Compound & Space group & Case & Theory & Energy to exchange two nearby atoms [eV] \\
\hline
Te$_{2}$Rh & I4/mcm & Rh and Te on each other's sites, charge: 0 & ML-DFT-r2SCAN & 3.22 \\
YScN$_{2}$ & Pna2$_{1}$ & Y and Sc on each other's sites, charge: 0 & ML-DFT-r2SCAN & 0.19 \\
Sb$_{2}$AsS$_{2}$ & C2/m & As and Sb on each other's sites, charge: 0 & ML-r2SCAN+rVV10 & 0.26 \\
post-perovskite CaPtO$_{3}$ & - & Ca and Pt on each other's sites, charge: 0 & ML-DFT-r2SCAN & 4.14 \\
Mg$_{3}$Al & I4/mmm & Al and Mg on each other's sites, charge: 0 & ML-DFT-r2SCAN & 0.27 \\
Zr$_{2}$MnAl$_{3}$ & R$\bar{3}$m & Al and Zr on each other's sites, charge: 0 & ML-DFT-r2SCAN & 1.99 \\
Ta$_{12}$VO$_{20}$ & I23 & Ta and V on each other's sites, charge: 0 & ML-r2SCAN+U & 0.89 \\
Zr$_{4}$Fe$_{4}$Ge$_{7}$ & I4/mmm & Zr and Fe on each other's sites, charge: 0 & ML-DFT-r2SCAN & 1.90 \\
hexagonal SmFe₄B & No. 191 & single Fe ↔ B site swap, charge: 0 & ML-DFT-r2SCAN & 1.84 \\
PtGe (platinum monogermanide) & Pnma & Pt and Ge on each other's sites, charge: 0 & ML-DFT-r2SCAN & 2.23 \\
HfAl$_{2}$ & Cmcm & Hf and Al on each other's sites, charge: 0 & ML-DFT-r2SCAN & 2.17 \\
Rh$_{8}$Zn$_{5}$Si$_{4}$ & Cmmm & Rh and Zn on each other's sites, charge: 0 & ML-DFT-r2SCAN & 1.43 \\